Estimates, from a fitted model

For each compound: ML-estimated highest zone-centre phonon frequency [cm⁻¹]; ML-estimated average volume per atom [Å^3]; ML-estimated shear modulus [GPa]; ML-estimated bulk modulus [GPa]; ML-estimated melting point [kelvin]
Nb2VSiO9 1093, 13.16, 57, 89, 1600
Ce2Zn6Co4Si3Ge4 385, 15.87, 62, 105, 1300
SiNi2GeSe2S3 571, 19.63, 23.1, 40.8, 1100
Pnnm Mn2SbHO5 1612, 11.02, 54, 119, 1400
K0.94Ca0.06FeMn0.02Zn0.01S1.98 412, 24.7, 11.9, 28.2, 1100
Na4HgAs2 266, 27.8, 12.1, 24.3, 930
In2GeSe4 253, 26.2, 17.0, 36.0, 1000
DyO3Sm 612, 14.45, 73, 151, 2500
CuHBrO4 1895, 12.49, 17.7, 32.9, 620
Cs2B2Pt 1182, 27.5, 13.5, 26.7, 1100
SbAuCl8 420, 28.6, 5.2, 10.4, 360
Na6LaTi3AgO11 766, 13.32, 39.4, 85, 1400
R-3m Cs4BeP2 703, 39.9, 6.3, 15.5, 870
Ga2Ge3O3 623, 17.42, 36.1, 63, 1200
CaIr0.86Mo0.14O3 720, 11.67, 61, 168, 1700
Ca2Mg6Zn2Ge5O20 842, 12.71, 37.9, 103, 1700
RbSCAs 1509, 27.3, 6.1, 13.7, 620
NaVCl4O 819, 22.8, 7.2, 12.7, 440
Rb2NaB0.99Si0.01F6 930, 14.90, 16.9, 33.3, 910
Sr3MgTiWO9 837, 12.34, 83, 142, 2100
BaMnAl4Se8 415, 26.0, 18.7, 36.2, 1300
GaAs0.9Sb0.1 270, 23.2, 44.5, 72, 1300
K5AlZn12O16 687, 13.74, 34.2, 94, 1500
Al2Zn0.92Cu0.08O4 777, 9.44, 101, 205, 2100
Tb0.99Sc0.01Al2Si2 410, 20.0, 42.0, 85, 1400
SrNi2(PS4)2 607, 20.5, 20.9, 37.6, 1200
Tl2CsC3Se3O9F9 1355, 16.77, 7.2, 14.0, 470
Fe3V2O8 779, 11.16, 55, 135, 1600
Cr2(GeO2)3 707, 12.59, 50.0, 89, 1300
Ti0.2Al0.8N 799, 10.54, 115, 189, 2500
P-62m Rb2ReH9 2010, 13.62, 7.7, 14.8, 590
P-31c Mn3Sn2Te6 203, 28.6, 15.4, 28.9, 970